| formula | symmetry | functional | remark | result |
|---|---|---|---|---|
| LaCa3P3 | R-3 | ML-r²SCAN | - | hole effective mass 1.48 mₑ |
| melt-quenched amorphous (Al2O3)0.786(ZnO)0.107(ZrO2)0.107 | - | ML-r²SCAN with HSE06's shift | a learned potential made the glass; this method failed a lab check | estimated band gap energy by the Tauc method 5.51 eV |